Estimated by a model fitted to DFT

Ba2HfS4(001) deposited on MgBr2(0001) by ML-estimated r²SCAN+rVV10 → work of separation 0.3 J/m²
R-3c Ga2O3(0001) on Fm-3m SrO(100) by ML-estimated r²SCAN+rVV10 → work of separation 1.7 J/m²
Pm-3m Ti3AlC(110) on R-3 Ba2BiSbO6(0001) by ML-estimated r²SCAN+rVV10 (remark: this method failed a lab check: work of separation) → work of separation 3.1 J/m²
P-6m2 LiPd(10-10) on I-42d CaGeN2(001) by ML-estimated r²SCAN+rVV10 (remark: this method failed a lab check: work of separation) → work of separation 2.1 J/m²
Nb3Al2C(100) deposited on GeAsSe(001) by ML-estimated r²SCAN+rVV10 (remark: this method failed a lab check: work of separation) → work of separation 1.7 J/m²
HfGe2(010) deposited on RuGe(100) by ML-estimated r²SCAN+rVV10 (remark: this method failed a lab check: work of separation) → work of separation 3.1 J/m²
InSb(110) deposited on KHgF3(110) by ML-estimated r²SCAN+rVV10 → work of separation 1.2 J/m²
YNi2(111) deposited on Hf3AlN(010) by ML-estimated r²SCAN+rVV10 → work of separation 3.7 J/m²